BaSr₄La₂O₈ (space group I4/mmm), missing La atom, in the growth that favours it most | ML-r²SCAN with HSE06 band edges (remark: further charges may be stable) | formation energy for E_F in the middle of the band gap 0.58 eV
HgGaSbTe (space group R3m), interstitial Mg | an ML model of the study of a defect (r²SCAN+rVV10, against HSE06's band edges) (remark: further charges may be stable) | mid-gap defect formation energy in the most favourable chemical-potential limit 1.35 eV
CsSnBi (space group Pnma), missing Cs atom, in the growth that favours it most | ML-r²SCAN+rVV10 with HSE06 band edges (remark: further charges may be stable) | formation energy for E_F in the middle of the band gap 0.78 eV
Mg₃ZnO₄ (space group P4/mmm), Pd atom occupying a Zn lattice site, in the growth that favours it most | ML-r²SCAN with HSE06 band edges (remark: further charges may be stable) | formation energy for E_F in the middle of the band gap 1.25 eV
BiGa2S4 (space group P4/nnc), As on S's site, in the growth that favours it most | ML-r²SCAN with HSE06 band edges (remark: further charges may be stable) | formation energy for E_F in the middle of the band gap 0.64 eV
Sr₂YSnN₃ (space group P2₁/m), missing N atom, in the growth that favours it most | ML-r²SCAN with HSE06 band edges (remark: further charges may be stable) | formation energy for E_F in the middle of the band gap 0.48 eV
SrGeAs2 (space group I-42d), As vacancy, in the growth that favours it most | ML-r²SCAN+rVV10 with HSE06 band edges (remark: further charges may be stable) | formation energy for E_F in the middle of the band gap 1.22 eV
AgBiSe₂ (silver bismuth selenide) (space group R3̄m), Sn atom occupying a Bi lattice site, in the growth that favours it most | ML-r²SCAN with HSE06 band edges (remark: further charges may be stable) | formation energy for E_F in the middle of the band gap 0.28 eV
GaN (gallium nitride) (space group P6₃mc), Ir atom occupying a Ga lattice site | an ML model of the study of a defect (r²SCAN, against HSE06's band edges) (remark: further charges may be stable) | mid-gap defect formation energy in the most favourable chemical-potential limit 5.75 eV
Li2GeO3 (space group Cmc21), Cl on O's site, in the growth that favours it most | ML-r²SCAN with HSE06 band edges (remark: further charges may be stable) | formation energy for E_F in the middle of the band gap 1.16 eV
YAgS2 (space group P2/m), interstitial Fe, in the growth that favours it most | ML-r²SCAN with HSE06 band edges (remark: further charges may be stable) | formation energy for E_F in the middle of the band gap 1.95 eV
Zn2AlO2N (space group Cmc21), interstitial Li | an ML model of the study of a defect (r²SCAN, against HSE06's band edges) (remark: further charges may be stable) | mid-gap defect formation energy in the most favourable chemical-potential limit 0.63 eV
PdSeS (space group P2₁/c), H at an interstitial site | an ML model of the study of a defect (r²SCAN+rVV10, against HSE06's band edges) (remark: further charges may be stable) | mid-gap defect formation energy in the most favourable chemical-potential limit 1.42 eV
Zn₁₀Sn₁₀As₉P₆N₅ (space group P1̄), As-on-N antisite, in the growth that favours it most | ML-r²SCAN+rVV10 with HSE06 band edges (remark: further charges may be stable) | formation energy for E_F in the middle of the band gap 1.25 eV
LiAl₅Te₈ (space group P4̄2m), Li self-interstitial, in the growth that favours it most | ML-r²SCAN+rVV10 with HSE06 band edges (remark: further charges may be stable) | formation energy for E_F in the middle of the band gap 0.25 eV
Sn₃N₄ (tin nitride) (space group P6₃/m), N-on-Sn antisite, in the growth that favours it most | ML-r²SCAN with HSE06 band edges (remark: further charges may be stable) | formation energy for E_F in the middle of the band gap 5.82 eV